Surrogate-model predictions

Im-3m Nb(111) on Pm-3m TaIr3(111) | ML-predicted r2SCAN+rVV10 | work of separation: 4.5 J/m²
ThNiSn(100) (F4̄3m) on C(111) (Fd3̄m) | ML-predicted r2SCAN+rVV10 | work of separation: 3.97 J/m²
ZnSnP₂(101) (I4̄2d) on WS₂(0001) (P6₃/mmc) | ML-predicted r2SCAN+rVV10 | work of separation: 0.17 J/m²
PdHg(111) (P4/mmm) on NiB(010) (Cmcm) | ML-predicted r2SCAN+rVV10 | work of separation: 2.62 J/m²
V₃B₂(201) (P4/mbm) on Zr₅Al₃C(101̄0) (P6₃/mcm) | ML-predicted r2SCAN+rVV10 | work of separation: 4.05 J/m²
P63/mmc Ti(10-10) on P-1 HfZrO4(110) [baddeleyite (110)] | ML-predicted r2SCAN+rVV10 (remark: this method failed a lab check: work of separation) | work of separation: 2.77 J/m²
Pt₂B(101̄0) (P6₃/mmc) on Ba₅Nb₄O₁₅(0001) (P3̄m1) | ML-predicted r2SCAN+rVV10 (remark: this method failed a lab check: work of separation) | work of separation: 1.16 J/m²
Fm-3m TaN(100) on Pnma YScO3(001) | ML-predicted r2SCAN+rVV10 (remark: this method failed a lab check: work of separation) | work of separation: 2.47 J/m²
Pd(001)/Si-terminated W₅Si₃(110) interface | ML-predicted r2SCAN+rVV10 (remark: this method has passed no lab check, and failed one on pairs that react) | work of separation: 4.1 J/m²
Ni₃Se₂(011̄2) (R32) on Mo₃B₂(201) (P4/mbm) | ML-predicted r2SCAN+rVV10 | work of separation: 3.26 J/m²
LaZn₅(0001) (P6/mmm) on FeP₂(001) (Pnnm) | ML-predicted r2SCAN+rVV10 (remark: this method failed a lab check: work of separation) | work of separation: 3.02 J/m²
TiAlN₂(001) (P4/mmm) [rock salt (100)] on PtAl(110) (P2₁3) | ML-predicted r2SCAN+rVV10 | work of separation: 2.5 J/m²
As₂Se₃(010) (P2₁/c) on TmNiSb(110) (F4̄3m) | ML-predicted r2SCAN+rVV10 | work of separation: 1.26 J/m²
Nb₅N₆(0001) (P6₃/mcm) on LaCu₂(101̄1) (P6/mmm) | ML-predicted r2SCAN+rVV10 | work of separation: 1.83 J/m²
Rh(110) (Fm3̄m) on ZrC(100) (Fm3̄m) | ML-predicted r2SCAN+rVV10 | work of separation: 3.34 J/m²
TaC(100) (Fm3̄m) on Zr₃AlN(010) (Cmcm) | ML-predicted r2SCAN+rVV10 | work of separation: 3.45 J/m²
ScNi₂(110) (Fd3̄m) on Nb₃Si₂(110) (P4/mbm) | ML-predicted r2SCAN+rVV10 | work of separation: 4.72 J/m²
PdCoO₂(0001) (R3̄m) on ScAlO₃(100) (Pnma) | ML-predicted r2SCAN+rVV10 (remark: this method failed a lab check: work of separation) | work of separation: 2.44 J/m²
P21/m NbSe3(001) on R-3 Mo3Te4(10-11) | ML-predicted r2SCAN+rVV10 | work of separation: 0.42 J/m²
RuAl(100) (Pm3̄m) on V₂C(110) (Pbcn) | ML-predicted r2SCAN+rVV10 | work of separation: 6.39 J/m²
MgAu(100) (Pm3̄m) on Mo₃Ga(100) (Pm3̄n) | ML-predicted r2SCAN+rVV10 | work of separation: 2.99 J/m²
Zr₂Se(110) (Pnnm) on PdTe(0001) (P6₃/mmc) | ML-predicted r2SCAN+rVV10 | work of separation: 3.17 J/m²
P4/mmm MnIr(110) on Pm-3m MgAu(100) | ML-predicted r2SCAN+rVV10 | work of separation: 3.03 J/m²
Zr₃Te(100) (I4̄) on Pd₃B(001) (Pnma) | ML-predicted r2SCAN+rVV10 | work of separation: 3.26 J/m²